Learned estimates of DFT results for materials that may not exist:

We ran ML-r2SCAN on Mo51Y32Ti17 metallic glass (remark: a learned potential made the glass) and found that its material density is 6.71 g/cc. When a-Sc70N30 is calculated with ML-r2SCAN (remark: a learned potential made the glass), the material density is 3.35 g/cc. We ran ML-r2SCAN+rVV10 on amorphous Al59La24Ti17 oxide (remark: a learned potential made the glass) and found that its material density is 4.24 g/cc. We ran ML-r2SCAN+rVV10 on a-Al0.65Y0.27Sc0.08O1.186N0.209 (remark: a learned potential made the glass) and found that its material density is 3.80 g/cc. We ran ML-r2SCAN on a-Co47B44Al9 (remark: a learned potential made the glass) and found that its material density is 6.81 g/cc. We ran ML-r2SCAN+rVV10 on amorphous 86.9In2O3–7.5SnO2–5.6WO3 (mol%) (remark: a learned potential made the glass) and found that its material density is 6.92 g/cc. We ran ML-r2SCAN+rVV10 on a-Si0.7Sc0.19B0.11O0.794N0.704 (remark: a learned potential made the glass) and found that its material density is 2.83 g/cc. We ran ML-r2SCAN+rVV10 on amorphous Al70Si22La8 oxide (remark: a learned potential made the glass) and found that its material density is 3.30 g/cc. When amorphous Sn84Ga16 oxide is calculated with ML-r2SCAN+rVV10 (remark: a learned potential made the glass), the material density is 6.43 g/cc. When Fe69Ta18Zr13 metallic glass is calculated with ML-r2SCAN (remark: a learned potential made the glass), the material density is 9.65 g/cc. When a-B0.73Mg0.27O0.726N0.426 is calculated with ML-r2SCAN+rVV10 (remark: a learned potential made the glass), the material density is 2.30 g/cc. We ran ML-r2SCAN+rVV10 on amorphous Ge58Al42 oxide (remark: a learned potential made the glass) and found that its material density is 3.78 g/cc.